Machine-learning estimates, not calculations

With estimated r2SCAN+rVV10, we obtain for Rh(111)/FeB-structured ZrSi(210) (remark: this method has passed no lab check, and failed one on pairs that react) a work of separation (WoS) of 4.38 J/m2.

Calculations on a film of Mo2N(100) [I4_1/amd] on Au(110) [Fm-3m] with estimated r2SCAN+rVV10 yield a work of interfacial separation of 2.76 J/m2.

Calculations on I4/m Ti4O5(001) on F-43m Li2AgSb(100) with estimated r2SCAN+rVV10 (remark: this method failed a lab check: work of separation) yield a work of interfacial separation of 1.32 J/m2.

Calculations on a film of KMgH3(100) [Pm-3m] on CaF2(110) [Fm-3m] with estimated r2SCAN+rVV10 yield a work of interfacial separation of 0.56 J/m2.

Calculations on a film of Mo3B2(110) [P4/mbm] on TbAs(100) [Fm-3m] with estimated r2SCAN+rVV10 yield a work of interfacial separation of 2.72 J/m2.

With estimated r2SCAN+rVV10, we obtain for I4/mmm In(001) on Fm-3m PrN(100) (remark: this method failed a lab check: work of separation) a work of interfacial separation of 0.84 J/m2.

With estimated r2SCAN+rVV10, we obtain for a film of VTc(100) [Pm-3m] on W(100) [Im-3m] a work of interfacial separation of 6.07 J/m2.

With estimated r2SCAN+rVV10, we obtain for P-6m2 NbN(10-10) on Pm-3m BaZrO3(100) (remark: this method failed a lab check: work of separation) a work of interfacial separation of 1.78 J/m2.

With estimated r2SCAN+rVV10, we obtain for Fm-3m RbF(100) on Fm-3m SnF3(100) a work of interfacial separation of 0.21 J/m2.

Calculations on a film of Sr2Nb5O9(001) [P4/mmm] on Ni(111) [Fm-3m] with estimated r2SCAN+rVV10 yield a work of interfacial separation of 1.96 J/m2.

With estimated r2SCAN+rVV10, we obtain for P63/mmc NiSb(0001) on F-43m ZnS(110) (remark: this method failed a lab check: work of separation) a work of interfacial separation of 1.46 J/m2.

With estimated r2SCAN+rVV10, we obtain for a film of RuB2(100) [Pmmn] on Cs2Se3(110) [Cmc2_1] (remark: this method failed a lab check: work of separation) a work of interfacial separation of 1.01 J/m2.

With estimated r2SCAN+rVV10, we obtain for a film of AgLaOS(001) [P4/nmm] on LaN(100) [Fm-3m] a work of interfacial separation of 1.58 J/m2.

Calculations on a film of MnPt(110) [P4/mmm] on NbSi2(0001) [P6_222] with estimated r2SCAN+rVV10 yield a work of interfacial separation of 3.72 J/m2.

With estimated r2SCAN+rVV10, we obtain for Cu3Au(111) on RuO2(110) (rutile structure) (remark: this method has passed no lab check, and failed one on pairs that react) a work of separation (WoS) of 1.7 J/m2.

With estimated r2SCAN+rVV10, we obtain for Fd-3m Ge(100) on P4/nmm LaOCl(001) a work of interfacial separation of 0.4 J/m2.

With estimated r2SCAN+rVV10, we obtain for a film of ZrOS(100) [P2_13] on Sr2Ge(001) [Pnma] a work of interfacial separation of 1.72 J/m2.

Calculations on a film of Ag(110) [Fm-3m] on BaCu4S3(011) [Cmcm] with estimated r2SCAN+rVV10 (remark: this method failed a lab check: work of separation) yield a work of interfacial separation of 1.14 J/m2.

With estimated r2SCAN+rVV10, we obtain for a film of MgTe2(100) [Pa-3] on LaVO4(001) [P2_1/c] a work of interfacial separation of 0.65 J/m2.

With estimated r2SCAN+rVV10, we obtain for P6222 NbSi2(0001) on Pm-3m NdHg(111) a work of interfacial separation of 2.49 J/m2.

With estimated r2SCAN+rVV10, we obtain for a film of Ti5Se4(100) [I4/m] on BAs(110) [F-43m] (remark: this method failed a lab check: work of separation) a work of interfacial separation of 1.13 J/m2.

With estimated r2SCAN+rVV10, we obtain for P42/n Nb3Si(100) on Pm-3m LiTl(110) a work of interfacial separation of 1.93 J/m2.

With estimated r2SCAN+rVV10, we obtain for a film of Co2MnGa(110) [Fm-3m] on InGaP2(100) [P-4m2] [zincblende (110)] (remark: this method failed a lab check: work of separation) a work of interfacial separation of 2.44 J/m2.

With estimated r2SCAN+rVV10, we obtain for Fm-3m ZrB12(100) on Cmcm TiSi2(010) a work of interfacial separation of 4.11 J/m2.